Estimates, from a fitted model

For the model, SmScSe2O gets an ML-estimated thermal conductivity of 0.36 W m⁻¹ K⁻¹.
CuCrGa2 features an ML-estimated room-temperature thermal conductivity of 65 W/mK.
Similarly, the ML-estimated thermal conductivity of Li2La2Sn3O10 is 4.15 W/(m K).
At room temperature the ML-estimated thermal conductivity of SeGe2 is approximately 7.6 W/m·K.